Within ML-r²SCAN+rVV10 with HSE06 band edges, a MoO₂(101) (P4₂/mnm) contact on CaSnF₆(011̄2) (R3̄) (remark: this method failed a lab check) is found to have an electron barrier of 1.27 eV.